Machine-learning estimates, not calculations

ML-predicted r2SCAN+rVV10 run on Fd-3m ScNi2(110) on Pm-3m LaSn3(100) finished: interface separation energy = 3.03 J/m2
ML-predicted r2SCAN+rVV10 run on Ni2Si (001)/Mg (0001) interface finished: interface separation energy = 2.83 J/m2